ML estimates for known or invented materials (not first-principles results)

When C6H6CdF2N4 in P2_1/c is calculated with ML-r2SCAN+rVV10, the cohesive energy (E_coh) is 4.69 eV per atom.

When Co2Ca4Si in P4/mmm is calculated with ML-r2SCAN meta-GGA, the cohesive energy (E_coh) is 3.33 eV per atom.

When SnHf3O8 in P2 is calculated with ML-r2SCAN meta-GGA, the cohesive energy (E_coh) is 7.05 eV per atom.

When TlCaI3 in Cmcm is calculated with ML-r2SCAN+rVV10, the cohesive energy (E_coh) is 3.17 eV per atom.